Estimates, from a fitted model

ML-estimated H_V [gigapascals]:
LiBrO2 is 1.6
ErPt<sub>4</sub>Cu is 5.6
Zr<sub>2</sub>Ge is 10
BeAs2 is 6.7
YbAl<sub>6</sub>Hf<sub>0.6</sub>Sc<sub>0.4</sub> is 3.9
Fe<sub>5</sub>Sb<sub>3</sub> is 3.7
AlGeSe<sub>2</sub> is 1.8
Cd<sub>3</sub>Cl<sub>2</sub>S<sub>2</sub> is 0.75
NbPd is 3.3
AgInNiSbIr is 4.0
Ta<sub>2</sub>Cu<sub>2</sub>O<sub>7</sub> is 7.8
Zr<sub>3</sub>CoC is 10
Y<sub>6</sub>I<sub>5</sub> is 1.4
B<sub>4</sub>As is 26
CoAuPd is 2.2
Rh<sub>3</sub>B<sub>4</sub> is 15
P<sub>1.05</sub>Si<sub>0.05</sub>Rh is 10
Zr<sub>4</sub>Nb<sub>2</sub>C<sub>5</sub> is 17
Sr<sub>3</sub>PbC is 2.1
MgAgSbS3 (Cc) is 1.5
Y(RuAl)<sub>2</sub> is 6.0
OsRh<sub>2</sub> is 2.5
Mo<sub>2</sub>AlC is 5.6
Hf<sub>1.4</sub>Ni<sub>2</sub>Sn<sub>1.6</sub> is 7.5
ScAg<sub>2</sub>Br<sub>5</sub> is 0.67
Ta<sub>0.93</sub>W<sub>0.07</sub>C is 19
In3Ga5O12 is 11
CuSbTe is 2.7
MnO<sub>3</sub>F (No. 167) is 2.0
Eu3TiMn3Si4 is 6.1
Fe5GeB2 is 11
TlDyO<sub>2</sub> is 3.6